These calculated values have been blurred a little, so none is exact

{"formula": "monoclinic ZrO2", "sg": "P21/c", "case": "substitutional Ta on the Zr sublattice paired with a vacant O site", "xc": "approximate HSE06", "+1/0 charge-state transition energy above the VBM [eV]": 4.86}
{"formula": "HfZrO4", "sg": "Pc", "case": "Ga on Hf's site next to Y on Zr's site, an ordered alloy", "xc": "approximate HSE06", "remark": "the host may rearrange around Ga_Hf–Y_Zr(+2); the host may rearrange around Ga_Hf(+1); the host may rearrange around Y_Zr(+1)", "fixed-charge binding energy (q = +2) [eV]": 0.85}
{"formula": "4H-SiC", "sg": "P63mc", "case": "single C vacancy directly beside substitutional Si on the C site", "xc": "approximate HSE06", "remark": "Si_C–v_C can rearrange into a lower defect", "location of ε(0/-1) above the valence band edge [eV]": 2.79}
{"formula": "rock salt TiN", "case": "vacancy-mediated vanadium diffusion on the Ti sublattice", "xc": "approximate DFT-r2SCAN", "E_m (3D) [eV]": 3.43}
{"formula": "HfSiO4", "case": "mobile interstitial B in charge state +3, zircon-type", "xc": "approximate HSE06", "migration energy (along [0 0 1]) [eV]": 0.54}
{"formula": "monoclinic Ga2O3", "case": "S_O-Si_Ga complex", "xc": "approximate HSE06", "remark": "S_O–Si_Ga(+7) may not be converged; S_O–Si_Ga(+5) has rearranged away from the named sites; S_O–Si_Ga(+5) may not be converged; the host may rearrange around S_O–Si_Ga(+5); the host may rearrange around S_O–Si_Ga(+7)", "ε(+7/+5) above the valence band maximum [eV]": -0.25}
{"formula": "cubic Y2O3", "sg": "Ia-3", "case": "nearest-neighbour configuration of Ca on the Y sublattice and a single Ge atom replacing Y", "xc": "approximate HSE06", "complex binding energy with E_F at mid-gap [eV]": 0.47}
{"formula": "α-Al2O3", "case": "interstitial O atom paired with C on the Al sublattice at nearest-neighbour distance", "xc": "approximate HSE06", "charge-neutral pair binding energy [eV]": 2.56}
{"formula": "hexagonal La2O3", "case": "vacancy of O next to a vacancy of O", "xc": "approximate HSE06", "location of ε(-3/-4) above the valence band edge [eV]": 4.82}
{"formula": "zinc-blende InP", "sg": "F-43m", "case": "S substituting for P with one O atom in place of a host P atom as its nearest neighbour", "xc": "approximate HSE06", "fixed-charge binding energy (q = +2) [eV]": -0.3}
{"formula": "wurtzite GaN", "sg": "P63mc", "case": "nearest-neighbor pair of a N_i interstitial and C substituting for Ga", "xc": "approximate HSE06", "binding energy (positive if they attract) (C_Ga(+1) + N_i(+1) → C_Ga–N_i(+2)) [eV]": 1.2}
{"formula": "bulk 2H-MoS2", "case": "complex of one Nb atom in place of a host Mo atom and substitutional P on the S site at nearest-neighbour separation", "xc": "approximate HSE06", "binding energy for all-neutral constituents [eV]": 0.05}
{"formula": "monoclinic HfO2", "case": "S substituting for O paired with the In-on-Hf substitution at nearest-neighbour distance", "xc": "approximate HSE06", "remark": "a level of In_Hf–S_O may be missing", "binding energy at E_F = the conduction band's bottom [eV]": 0.5}
{"formula": "rhombohedral LaAlO3", "case": "vacancy of La next to interstitial H", "xc": "approximate HSE06", "remark": "the host may rearrange around v_La–H_i(+1)", "binding energy (positive if they attract) (v_La(0) + H_i(+1) → v_La–H_i(+1)) [eV]": 1.34}
{"formula": "InGaAs2", "sg": "P-4m2", "case": "mobile interstitial Ar in charge state 0, ordered zinc-blende", "xc": "approximate HSE06", "remark": "In r2SCAN, at the highest saddle, a mostly filled level lies 0.19 eV above the host's conduction edge, so with that method's gap the defect may not hold this charge there", "migration barrier (within the (0 0 1) plane) [eV]": 0.65}
{"formula": "BN", "case": "P_N–V_N pair [+1], zinc-blende", "xc": "approximate r2SCAN", "energy barrier for diffusion (excluding formation) (in all three dimensions) [eV]": 6.85}
{"formula": "bulk 2H-WS2", "case": "complex of Mo occupying one W site and a vacancy left by a missing W atom at nearest-neighbour separation", "xc": "approximate HSE06", "energy lowering upon pairing, Mo_W(0) + v_W(-2) → Mo_W–v_W(-2) [eV]": -0.36}
{"formula": "rock-salt MgO", "case": "nearest-neighbour pair of a vacancy left by a missing O atom and Ga occupying one Mg site", "xc": "approximate HSE06", "transition level above valence band (0/-1) [eV]": 5.89}
{"formula": "ZnO", "sg": "P63mc", "case": "In migration by the vacancy mechanism, wurtzite, on Zn's site, paired with a vacancy of Zn, charge -1", "xc": "approximate r2SCAN", "energy barrier for diffusion (excluding formation) (within the (0 0 1) plane) [eV]": 1.37}
{"formula": "BeO", "sg": "P63mc", "case": "Na(i)^+1, wurtzite", "xc": "approximate r2SCAN", "diffusion barrier (within the (0 0 1) plane) [eV]": 0.54}
{"formula": "In2O3", "case": "diffusing Mn interstitials, q = +3, bixbyite, unpaired electrons: 4", "xc": "approximate r2SCAN", "remark": "r2SCAN's barrier changed by +0.40 eV from the smaller supercell to the larger, so it may not be converged in the cell's size", "energy barrier for diffusion (excluding formation) (in all three dimensions) [eV]": 1.17}
{"formula": "alpha-quartz SiO2", "sg": "P3221", "case": "B replacing a Si atom paired with interstitial Cu", "xc": "approximate HSE06", "remark": "the host may rearrange around B_Si–Cu_i(-2)", "0/-2 level relative to the VBM [eV]": 6.81}
{"formula": "wurtzite AlN", "case": "Zn substituting for Al paired with the Mg-on-Al substitution at nearest-neighbour distance", "xc": "approximate HSE06", "binding energy for E_F pinned at the conduction band's bottom [eV]": -0.22}
{"formula": "zinc-blende GaAs", "case": "As-on-Ga substitution as a nearest neighbour of the H_i defect", "xc": "approximate HSE06", "thermodynamic +1/-1 level above the valence band [eV]": 0.84}